According to ML-r²SCAN, Li3YHg3P4O16 (P-1) has a predicted least direct gap with spin-orbit coupling of 2.91 eV. According to ML-HSE, double perovskite Cs2BiCuBr6 has a predicted least direct gap with spin-orbit coupling of 2.15 eV. At the ML-r²SCAN level, Cs2Al6SiSnSb4 (Ama2) shows a predicted least direct gap with spin-orbit coupling of 0.72 eV. According to ML-HSE, CaZnTi2O6 (C2/c) has a predicted least direct gap with spin-orbit coupling of 5.23 eV. According to ML-HSE, CsPRuO5 (P-1) has a predicted least direct gap with spin-orbit coupling of 2.30 eV. According to ML-HSE, MgCl2 (Pnma) has a predicted least direct gap with spin-orbit coupling of 6.87 eV. According to ML-r²SCAN, Ba4CaZr5O15 (I-42m) has a predicted least direct gap with spin-orbit coupling of 3.84 eV. According to ML-HSE, N27H28AsI2PPt (P1) has a predicted least direct gap with spin-orbit coupling of 2.27 eV. According to ML-r2SCAN+rVV10, K2SnTeS2 (C2/m) has a predicted least direct gap with spin-orbit coupling of 1.91 eV. According to ML-r²SCAN, FrPtIO6 (P312) has a predicted least direct gap with spin-orbit coupling of 2.32 eV. At the ML-HSE level, Y3MgAlTe7 (P63) shows a predicted least direct gap with spin-orbit coupling of 1.78 eV. According to ML-r²SCAN, OsBiO2At (I4mm) has a predicted least direct gap with spin-orbit coupling of 0.49 eV. At the ML-HSE level, Sr2GaAsO6 (Fm-3m) shows a predicted least direct gap with spin-orbit coupling of 2.12 eV. According to ML-HSE, NaB4N4H (Cm) has a predicted least direct gap with spin-orbit coupling of 4.80 eV. According to ML-r2SCAN+rVV10, Ba2Ag5BiS6 (C2/m) has a predicted least direct gap with spin-orbit coupling of 1.33 eV. According to ML-HSE, NaBi3O2(AsO4)2 (P1) has a predicted least direct gap with spin-orbit coupling of 3.88 eV. At the ML-HSE level, Fr2CsAuCl6 (I4/mmm) shows a predicted least direct gap with spin-orbit coupling of 2.49 eV. According to ML-HSE, CrSbTe3 (Pnma) has a predicted least direct gap with spin-orbit coupling of 0.78 eV. According to ML-GW (G₀W₀@r2SCAN), K2CdGeSe2S2 (Fmm2) has a predicted least direct gap with spin-orbit coupling of 3.66 eV. At the ML-r²SCAN level, double perovskite NaCa2IO6 shows a predicted least direct gap with spin-orbit coupling of 3.91 eV. According to ML-HSE, LiVO3·H2O (P1) has a predicted least direct gap with spin-orbit coupling of 4.99 eV. According to ML-GW (G₀W₀@r2SCAN), Sr3MoO6 (P21/c) has a predicted least direct gap with spin-orbit coupling of 4.17 eV. According to ML-r²SCAN, Ra2LaTaO6 (Pn-3) has a predicted least direct gap with spin-orbit coupling of 3.94 eV. According to ML-HSE, HfNbGa4SnS9 (P-1) has a predicted least direct gap with spin-orbit coupling of 0.95 eV. According to ML-HSE, InSiTaO6 (P-31c) has a predicted least direct gap with spin-orbit coupling of 4.97 eV. According to ML-HSE, K2Pt(H2O2)(CN)4 (C2/c) has a predicted least direct gap with spin-orbit coupling of 2.18 eV. At the ML-HSE level, Fr3Na6CuAg2S6 (C2/m) shows a predicted least direct gap with spin-orbit coupling of 2.53 eV. At the ML-HSE level, Tm3RhS6 (R-3) (remark: 4f levels left out) shows a predicted least direct gap with spin-orbit coupling of 2.06 eV. At the ML-HSE level, Li4U5O15(SO3)2 (P-1) shows a predicted least direct gap with spin-orbit coupling of 3.16 eV. At the ML-HSE level, CuIrS2 (P3m1) shows a predicted least direct gap with spin-orbit coupling of 1.74 eV. At the ML-HSE level, KCo3O5 (P212121) shows a predicted least direct gap with spin-orbit coupling of 2.89 eV. According to ML-HSE, LaYTe3 (Pnma) has a predicted least direct gap with spin-orbit coupling of 0.46 eV.